HfZrSr intermetallic [I4mm] | ML-r²SCAN | universal anisotropy: 0.8
Al(NH3)PO4 [P3] | ML-r²SCAN+rVV10 shifted to the HSE06 gap | absorption threshold for vertical transitions at α = 10 μm⁻¹: 9.1 eV